Estimates, from a fitted model

# ML-estimated Young's modulus [GPa]
Mn0.86Ni0.14: 183
CoSn2O5 (cobalt tin oxide): 192
Fe0.1V1.9O5: 101
K0.27Na0.73TcO4 (potassium sodium technetium oxide): 32.8
hexagonal Lu0.92Ho0.08 intermetallic (P63/mmc, no. 194): 71
CaCu3Ti4S12 (calcium copper titanium sulfide): 93
Ag3Pb intermetallic: 60
HfP2O7 (Pa-3): 138
Ge2As2NO3: 56
NbVPd intermetallic: 183
cubic Mo2C3 (molybdenum carbide) (I-43d, no. 220): 513
MnNbSb (manganese niobium antimonide): 149
V0.11W0.89 intermetallic: 374
AlSiNi6C4: 183
hexagonal FeB1.82Ga0.15 (P6/mmm, no. 191): 275
Ta0.64V0.36C (tantalum vanadium carbide): 504